Machine-learning estimates, not calculations

orthorhombic YSi(010) with a B2 YAg(100) overlayer by ML-r2SCAN+rVV10 -> ideal work of separation 1.8 J/m²
cubic HfO2(110) with a fluorite-type PtIn2(110) overlayer by ML-r2SCAN+rVV10 (remark: this method failed a lab check: work of separation) -> ideal work of separation 0.9 J/m²
NaTl-type LiGa(111) with a fcc Pt(100) overlayer by ML-r2SCAN+rVV10 -> ideal work of separation 3.7 J/m²
monoclinic Ta2Te3(20-1) with a cubic LuMg(100) overlayer by ML-r2SCAN+rVV10 -> ideal work of separation 1.7 J/m²
rhombohedral Al4C3(0001) with a trigonal Sm2O2S(0001) overlayer by ML-r2SCAN+rVV10 -> ideal work of separation 1 J/m²
WC-type MoP(10-11) with a hexagonal NbAu2(10-10) overlayer by ML-r2SCAN+rVV10 -> ideal work of separation 4.3 J/m²
orthorhombic YCuS2(100) with a monoclinic Hf2Te(100) overlayer by ML-r2SCAN+rVV10 (remark: this method failed a lab check: work of separation) -> ideal work of separation 0.9 J/m²
fcc Rh(111) with a trigonal PtSe2(0001) overlayer by ML-r2SCAN+rVV10 -> ideal work of separation 1.9 J/m²
I4/mcm CoSn2(100) on Pmmn Ag3Sn(100) by ML-r2SCAN+rVV10 -> ideal work of separation 1.4 J/m²
tetragonal Sn(100) with a hexagonal Ta3AlC2(0001) overlayer by ML-r2SCAN+rVV10 -> ideal work of separation 3.2 J/m²
I41/amd ZrSiO4(100) on I4/mmm Ba2ZrO4(110) by ML-r2SCAN+rVV10 -> ideal work of separation 1.8 J/m²
β′-NbRu(101) with an orthorhombic Mo2C(111) overlayer by ML-r2SCAN+rVV10 -> ideal work of separation 4.6 J/m²
P63/mmc Co(0001) on P-4m2 CdZnTe2(112) [zincblende (110)] by ML-r2SCAN+rVV10 (remark: this method failed a lab check: work of separation) -> ideal work of separation 1.4 J/m²
Fdd2 Sr3P4(110) on Pm-3m BaSnO3(100) by ML-r2SCAN+rVV10 -> ideal work of separation 1.7 J/m²
Pm-3m MgAu(110) on Pm-3n V3Ge(110) by ML-r2SCAN+rVV10 -> ideal work of separation 3 J/m²
cubic ScNiSb(110) with a TiO2(100) [P42/mnm] overlayer by ML-r2SCAN+rVV10 -> ideal work of separation 1.2 J/m²
rhombohedral KPrO2(10-14) with a monoclinic Cu2SiSe3(010) overlayer by ML-r2SCAN+rVV10 -> ideal work of separation 0.7 J/m²
hexagonal Mg(0001) with a hexagonal Co(0001) overlayer by ML-r2SCAN+rVV10 -> ideal work of separation 2.6 J/m²
P4/mmm TiAlN2(001) [rock salt (100)] on Imm2 Cu2GeTe3(010) by ML-r2SCAN+rVV10 -> ideal work of separation 1.1 J/m²
P21/c Bi2O3(10-1) on I4/mmm Ba2ZrO4(110) by ML-r2SCAN+rVV10 -> ideal work of separation 0.5 J/m²
P-6m2 MoP(10-10) on Fm-3m SrTe(100) by ML-r2SCAN+rVV10 (remark: this method failed a lab check: work of separation) -> ideal work of separation 0.7 J/m²
tetragonal LaOBr(001) with a cubic BaO(100) overlayer by ML-r2SCAN+rVV10 -> ideal work of separation 0.3 J/m²
Fm-3m Ni(100) on P63/mcm Ti5Si3(10-10) by ML-r2SCAN+rVV10 -> ideal work of separation 5.4 J/m²
trigonal CaMg2As2(10-11) with a cubic Ca(100) overlayer by ML-r2SCAN+rVV10 (remark: this method failed a lab check: work of separation) -> ideal work of separation 0.8 J/m²
Cu(111) deposited on rhenium trioxide-structured ReO3(110) by ML-r2SCAN+rVV10 (remark: this method has passed no lab check, and failed one on pairs that react) -> ideal work of separation 0.9 J/m²
CuPd(110) deposited on Ti-terminated 211 MAX-structured Ti2GaC(0001) by ML-r2SCAN+rVV10 (remark: this method has passed no lab check, and failed one on pairs that react) -> ideal work of separation 4.7 J/m²
orthorhombic CaAg(001) with a WC-type ZrTe(10-11) overlayer by ML-r2SCAN+rVV10 -> ideal work of separation 1.5 J/m²
hexagonal Hf(10-11) with a rhombohedral Sb(0001) overlayer by ML-r2SCAN+rVV10 -> ideal work of separation 1.9 J/m²
cubic Pd3Sn(100) with a hexagonal TaSi2(10-10) overlayer by ML-r2SCAN+rVV10 -> ideal work of separation 4 J/m²
hcp Er(10-11) with a tetragonal FeNi(001) overlayer by ML-r2SCAN+rVV10 -> ideal work of separation 3.5 J/m²
Fm-3m Pb(111) on R-3m KSmS2(10-14) by ML-r2SCAN+rVV10 (remark: this method failed a lab check: work of separation) -> ideal work of separation 0.5 J/m²
Fddd TiSi2(001) on Pnma TiSi(001) by ML-r2SCAN+rVV10 -> ideal work of separation 2.8 J/m²